Surrogate-model predictions for known or invented materials (not first-principles results):

| Compound | Symmetry | Theory | Result |
|---|---|---|---|
| zinc tetraborate (ZnB4O7) | #31 | ML-r2SCAN | effective LO phonon energy ħω_LO 93.2 meV |
| Hf2PtH2 | #71 | ML-r2SCAN | elastic anisotropy (universal index) 1.75 |